1. In₃Dy₄MgSe₈ (P2₁/m, #11): ML-r2SCAN+rVV10 incompressibility 47.2 GPa
2. Zn₁₂O₇Te₂ (P1, #1): ML-r²SCAN incompressibility 78 GPa
3. Au₃Rh₂PdY₃ (P2/m, #10): ML-r²SCAN incompressibility 120 GPa
4. Au₄HfLaNa₂ (P4/mmm, #123): ML-GGA-PBEsol incompressibility 71 GPa
5. Hg2Cr2O8·H2O (C2/c): ML-r2SCAN+U incompressibility 36.2 GPa
6. Ac₂LaRb₃O₆ (C2/m, #12): ML-r²SCAN incompressibility 64 GPa
7. H₇Si₁₄C₁₄O₃ (R3̄, #148): ML-r²SCAN incompressibility 66 GPa
8. KTeOF₅ (P1, #1): ML-r²SCAN incompressibility 15.7 GPa
9. VAg₂₄Sb₇S₃₂ (Cm, #8): ML-r²SCAN incompressibility 39.4 GPa
10. Ni₂WHfSi₂ (Pmn2₁, #31): ML-r²SCAN incompressibility 223 GPa
11. NbTi₄TaN₄ (I4/mmm, #139): ML-r²SCAN incompressibility 267 GPa
12. In₉Si (P1̄, #2): ML-r²SCAN incompressibility 39.6 GPa
13. Na2Zr3O10 (C2/m): ML-r²SCAN incompressibility 82 GPa
14. Co₃O₅ (Cmcm, #63): ML-r2SCAN+U incompressibility 189 GPa
15. Na5TlMn2Cr2Mo6O24 (C2): ML-r²SCAN incompressibility 72 GPa
16. Rb₃NdP₂O₈ (P2₁/m, #11): ML-r2SCAN+rVV10 incompressibility 56 GPa